Rough figures, taken from calculations and perturbed at random.

Based on approximate PBE0, the binding energy ($\mathrm{Al_{La}}^{0}$ + $\mathrm{O_{i}}^{0}$ -> ($\mathrm{Al_{La}}$-$\mathrm{O_{i}}$)$^{0}$, energy released on pairing) for the Al–O complex ($\mathrm{Al_{La}}$–$\mathrm{O_{i}}$) in hexagonal lanthanum oxide (P$\bar{3}$m1, #164) is estimated at about -0.3 eV.
Here the binding energy ($\mathrm{Ca_{Al}}^{+1}$ + $\mathrm{Zr_{Al}}^{+1}$ -> ($\mathrm{Ca_{Al}}$-$\mathrm{Zr_{Al}}$)$^{+2}$, energy released on pairing) for Ca on Al's site next to Zr on Al's site in alpha-Al2O3 (R-3c) is given by approximate HSE06 as 0.14 eV.
For reference, the approximate HSE06 binding energy (E$_F$ at the CBM, energy released on pairing) for the Be–Sn complex (BeIn–SnIn) in ZB indium phosphide is 0.75 eV.
For C on N's site next to Ti on Al's site in wurtzite AlN (P63mc) (remark: C_N–Ti_Al(+4) may not be converged; C_N(+5) may not be converged), approximate HSE06 gives the binding energy (E$_F$ at the VBM, energy released on pairing) as about -1.52 eV.
We consider the Mg–N complex (MgAl–NO) in sapphire (alumina) (remark: Mg_Al–N_O(+4) can rearrange into a lower defect; Mg_Al–N_O(+4) may not be converged; N_O(+4) may not be converged), for which the approximate HSE06 binding energy (E$_F$ at the VBM, energy released on pairing) is about 1.93 eV.
Evaluating the binding energy ($\mathrm{Sc_{Hf}}^{-1}$ + $\mathrm{V_{O}}^{+2}$ -> ($\mathrm{Sc_{Hf}}$-$\mathrm{V_{O}}$)$^{+1}$, energy released on pairing) for the Sc–vacancy complex (ScHf–VO) in ferroelectric orthorhombic hafnium oxide with approximate HSE06 gives about 0.43 eV.
We consider the N–Sc complex (NO–ScHf) in monoclinic hafnium oxide (P2$_1$/c, #14), for which the approximate HSE06 binding energy (E$_F$ at midgap, energy released on pairing) is -0.37 eV.
